These calculated values have been blurred a little, so none is exact.

The approximate r²SCAN value of the metastable ε(2-/-) − Ev for Hf-site Sn in monoclinic hafnium(IV) oxide is 3.55 eV.
What does approximate HSE give for the metastable ε(2-/-) − Ev of N on Te's site next to P on Te's site in ZnTe (F-43m) (remark: a lower state of N_Te–P_Te(-1) may be missing)? about 0.6 eV.
Property: metastable ε(4-/3-) − Ev; system: a vacancy of O next to a vacancy of Zr in ZrSiO4 (I41/amd) (remark: v_O–v_Zr(-4) may not be converged); approximate r²SCAN value: about 3.45 eV.
Approximate PBE0 predicts the metastable ε(2-/-) − Ev for a pair made of Hf-site Mg and O-site C in baddeleyite-type hafnium(IV) oxide to be about 4.36 eV.
If approximate r²SCAN is used for a pair made of N-site C and N-site C in wurtzite gallium mononitride (P63mc) (remark: C_N–C_N(+4) may not be converged; the host may rearrange around C_N–C_N(+4)), the resulting metastable ε(3+/4+) − Ev is about 0.2 eV.
For reference, the approximate HSE metastable ε(+/2+) − Ev for C on As's site next to a vacancy of As in zinc-blende AlAs (F-43m) is about 0.3 eV.
The table lists the approximate HSE metastable ε(2+/3+) − Ev for a pair made of O-site C and O-site C in monoclinic zirconium(IV) oxide (remark: a level of C_O–C_O may be missing) as 1.05 eV.
For a pair made of a Li interstitial and O-site C in m-hafnium(IV) oxide (remark: the host may rearrange around C_O–Li_i(+7); C_O–Li_i(+7) may not be converged), the metastable ε(6+/7+) − Ev at the approximate HSE level of theory is 2.87 eV.
For the metastable ε(0/+) − Ev of a pair made of a Cu interstitial and O-site S in monoclinic hafnium(IV) oxide (P21/c) (remark: a level of S_O–Cu_i may be missing), approximate HSE yields 5.25 eV.
We report the approximate HSE metastable ε(3-/2-) − Ev for a pair made of Zr-site Ca and Zr-site Ca in baddeleyite (zirconium(IV) oxide) (remark: the host may rearrange around Ca_Zr–Ca_Zr(-2)) as about 2.0 eV.
Applied to O on P's site next to Si on Ga's site in zinc-blende GaP (F-43m), approximate r²SCAN gives the metastable ε(0/+) − Ev as 0.36 eV.
Checked the approximate PBE0 metastable ε(2-/-) − Ev for a pair made of Al-site Zr and Al-site Si in corundum (aluminum(III) oxide) and got about 7.6 eV.
